| formula | space group | theory | resistivity ρ at 300 K [μΩ·cm] |
|---|---|---|---|
| PrPdSi | Pnma | ML-r²SCAN | 89 |
| AcLaYScP4 | I4mm | ML-PBEsol with spin–orbit coupling | 54 |
| Ta2Ti3CrCo3 | I4mm | ML-r²SCAN | 25.2 |
| BiTh2N2 | P-31m | ML-r²SCAN | 36.7 |
| Sc6Ga2CN | Fm-3m | ML-r²SCAN | 35.7 |
| V5Ga2Si | I4/mcm | ML-r²SCAN | 77 |
| V4Ga2S | Pbam | ML-r²SCAN | 78 |
| CaNi2Po2 | I4/mmm | ML-r²SCAN | 58 |
| Zr3Co2Ir | Cmmm | ML-r²SCAN | 25.9 |
| Y3GaC3 | Pmma | ML-r²SCAN | 37.6 |
| ScPd2In | Pmma | ML-GGA-PBEsol | 19.8 |
| SrTi6Si2 | P63/mmc | ML-r²SCAN | 80 |
| Ti7GePt8 | Fm-3m | ML-r²SCAN | 100 |
| Dy5Mn2Se2 | Cmce | ML-r²SCAN | 194 |
| Ir2GaAl3 | Pmc21 | ML-r²SCAN | 20.2 |
| MnCr12Mo3 | Pbcn | ML-r²SCAN | 32.6 |